Machine-learning estimates for real and hypothetical materials

| compound | symmetry | functional | result |
|---|---|---|---|
| YScPt2Sb2 | #6 | ML-r2SCAN | predicted band gap 0.6 eV |
| Cs5IO6 | #156 | ML-r2SCAN | mean electron mass 0.6 m_e |
| amorphous Si-S-Te-Sb (29 at.% S, 17 at.% Te and 8 at.% Sb, balance Si) | - | an ML model of a learned potential | density 3.2 g/cm³ |
| NiCoPt | #8 | ML-r2SCAN | predicted band gap 0.0 eV |